Approximate values: calculated results with some random noise added.

The approximate r2SCAN+rVV10 with HSE06 band edges result for the valence band discontinuity ΔE<sub>v</sub> (positive if higher in HfSe<sub>2</sub>) of a W<sub>0.25</sub>Mo<sub>0.75</sub>S<sub>2</sub>/HfSe<sub>2</sub> heterobilayer (remark: this method failed a lab check: barrier for holes) is about 0.67 eV.
For a MoSeTe/BiClTe heterobilayer (remark: this method failed a lab check: barrier for holes), the approximate r2SCAN+rVV10 with HSE06 band edges valence band discontinuity ΔE<sub>v</sub> (positive if higher in BiClTe) is -1.32 eV.
The approximate r2SCAN+rVV10 with HSE06 band edges number for the valence band discontinuity ΔE<sub>v</sub> (positive if higher in MoSi<sub>2</sub>N<sub>4</sub>) of an In2Se3-tet/MoSi<sub>2</sub>N<sub>4</sub> heterobilayer (remark: this method failed a lab check: barrier for holes) is about -0.40 eV.
In approximate r2SCAN+rVV10 with HSE06 band edges, the valence band discontinuity ΔE<sub>v</sub> (positive if higher in Mo<sub>0.75</sub>W<sub>0.25</sub>Te<sub>2</sub>) associated with a LaOBr/W<sub>0.25</sub>Mo<sub>0.75</sub>Te<sub>2</sub> heterobilayer (remark: this method failed a lab check: barrier for holes) is about 3.08 eV.
With approximate r2SCAN+rVV10 with HSE06 band edges, the valence band discontinuity ΔE<sub>v</sub> (positive if higher in WSe<sub>2</sub>) for a W<sub>0.25</sub>Mo<sub>0.75</sub>Te<sub>2</sub>/WSe<sub>2</sub> heterobilayer (remark: this method failed a lab check: barrier for holes) is -0.1 eV.
